Crystal; Space group; Functional; Wavenumber of the most intense infrared band [1/cm]
potassium nickel(IV) periodate (KNiIO6); P312, #149; ML-r2SCAN; 542
PdTiO3; P-1; ML-r2SCAN and HSE06; 512
Y2TiO5; Pnma, #62; ML-PBEsol; 377
PaBeCdBiO6; R3, #146; ML-r2SCAN; 473
Tl3TaSeS3; Cm; ML-r2SCAN+rVV10 and r2SCAN; 374
MgScO4; C2/m, #12; ML-r2SCAN; 348
AlSbTe; Pnma, #62; ML-r2SCAN; 275
Ga2Ag3Sn4Te6Au3Se6; P1; ML-r2SCAN+rVV10 and r2SCAN; 188
Sr7H12At2; P-6, #174; ML-r2SCAN; 660
Nd2MgO4; C2/m, #12; ML-r2SCAN; 249
CaTe2O7; P2_1, #4; ML-r2SCAN; 614
KSbTe2; C2/c, #15; ML-r2SCAN+rVV10 and r2SCAN; 90
MgGe3O7; Pnma, #62; ML-r2SCAN+U and HSE06; 652
disodium tetrafluoroberyllate (Na2BeF4); P2_1/c, #14; ML-r2SCAN; 873
CH4N3Cs; Pnma, #62; ML-r2SCAN+rVV10 and r2SCAN; 3247
Li2BeGeS4; Pna2_1, #33; ML-r2SCAN; 470